Estimates, from a fitted model

# ML-estimated band gap [eV]; ML-estimated thermal conductivity [W/(m K)]; ML-estimated ΔH_f [eV/at.]; ML-estimated Young modulus [gigapascals]
Cs₀.₉Na₀.₁YCdSe₃ (#63), 2.5 0.8 -1.56 38
CdCu₂O₄, 1.4 3.9 -0.82 120
NaEuO2 (R-3m), 3.5 5.0 -2.81 120
Rb₃Ag₉(AsSe₄)₄, 1.5 0.31 -0.32 26
La2O8V2Zn, 1.5 1.6 -3.01 130
Cs₂MgNb₆Cl₁₈, 1.3 1.3 -1.70 38
PrCuTeO, 2.3 2.2 -1.97 79
PrSiBi₀.₀₆B₀.₉₄O₅, 5.5 3.0 -3.28 170
YGa3Sm4O12, 4.9 3.0 -3.27 180
Ag2SiS2Se, 2.4 0.21 -0.45 41
Ag₃As₀.₆₁Sb₀.₃₉S₃ (#161), 2.0 0.27 -0.18 20
Rb₂VCuSe₄, 1.4 0.9 -0.95 24
Pr₀.₉₉Bi₀.₀₁VSe₂O₈, 2.6 1.5 -2.00 90
BaLu₂Ta₄O₁₄, 3.9 1.8 -3.36 190
Ag₀.₉₂Na₀.₀₈Br, 2.5 0.36 -0.58 22
Ba₂As₀.₈Bi₁.₂Se₅, 1.1 0.47 -1.18 50
Ga₁.₉B₀.₁O₃, 4.9 5.3 -2.27 190
SrAs₄O₁₁, 4.2 2.7 -1.77 100
BaAg₂GeSe₀.₃S₃.₇, 2.0 0.46 -0.91 46
LiEuCeS₃ (#62), 2.0 1.6 -2.23 78
CsSbZnSe₃ (#63), 1.9 0.56 -0.80 28
Sr2Y2O5, 5.5 2.4 -3.55 150
Ge₀.₉₆Se₀.₀₄O₂, 4.7 15 -1.89 120
MnCuW₃O₈, 1.1 3.5 -1.93 170
Mg₂Cd₂Ga₆S₁₃, 3.4 1.9 -1.05 62
Ba₂FeOsO₆, 1.0 3.5 -2.27 180
K₀.₄Rb₀.₆Ag₂SbS₄, 2.2 0.43 -0.46 31
Nd₄NSe₃Cl₃ (#186), 2.6 1.1 -2.30 71
Mg₂(SO₄)(OH)₂, 7.7 3.4 -2.13 110
GeBa₂Se₃, 2.1 0.8 -1.63 50
YbAgSe₀.₃S₁.₇, 1.8 0.8 -1.39 68
LaLiW3O8, 1.3 4.0 -2.48 180